Properties predicted by machine learning for materials that may not exist.

At the ML-r2SCAN level, amorphous La72Sc14K14 oxide (remark: a learned potential made the glass) shows a static dielectric constant of 23.1. According to ML-r2SCAN, amorphous Hf48Mg33Al19 oxide (remark: a learned potential made the glass) has a static dielectric constant of 14.8. At the ML-r2SCAN level, amorphous Na2O-Ga2O3-SiO2 (molar ratio 41.1:20.2:38.7) (remark: a learned potential made the glass) shows a static dielectric constant of 7.44. According to ML-r2SCAN, amorphous Al2O3-Bi2O3-ZrO2 (molar ratio 40.2:38.4:21.4) (remark: a learned potential made the glass) has a static dielectric constant of 18.0. At the ML-r2SCAN level, amorphous Zn0.54In0.32Sn0.14O1.3 (remark: a learned potential made the glass) shows a static dielectric constant of 14.7. According to ML-r2SCAN, amorphous Nb2O5-SiO2-Al2O3 (molar ratio 26.5:52.9:20.6) (remark: a learned potential made the glass) has a static dielectric constant of 8.5. According to ML-r2SCAN, amorphous Si52Mg31H17 at 2.172 g/cm³ (remark: a learned potential made the glass) has a static dielectric constant of 14.4. At the ML-r2SCAN level, amorphous Lu2O3-Y2O3-HfO2-SiO2 (molar ratio 34.1:28.5:19.5:17.9) (remark: a learned potential made the glass) shows a static dielectric constant of 15.8. At the ML-r2SCAN level, amorphous Te65Al25As10 (remark: a learned potential made the glass) shows a static dielectric constant of 16.7. According to ML-r2SCAN, amorphous Si0.67Y0.29Al0.04O1.02N0.55 (remark: a learned potential made the glass) has a static dielectric constant of 10.1. At the ML-r2SCAN level, amorphous HfO2-Y2O3-Al2O3-Ta2O5 (molar ratio 84.4:6.9:5.2:3.5) (remark: a learned potential made the glass) shows a static dielectric constant of 18.5. According to ML-r2SCAN, amorphous Ta2O5-GeO2-ZrO2 (molar ratio 46:45.3:8.8) (remark: a learned potential made the glass) has a static dielectric constant of 13.9. At the ML-r2SCAN level, amorphous Zr38Si32Al30 oxide (remark: a learned potential made the glass) shows a static dielectric constant of 10.9. According to ML-r2SCAN, amorphous Ta2O5-Al2O3-Y2O3 (molar ratio 44:35:21) (remark: a learned potential made the glass) has a static dielectric constant of 15.1. At the ML-r2SCAN level, amorphous Bi74Te16Zr10 oxide (remark: a learned potential made the glass) shows a static dielectric constant of 25.7. At the ML-r2SCAN level, amorphous Si66Ba20Ca14 oxide (remark: a learned potential made the glass) shows a static dielectric constant of 7.7.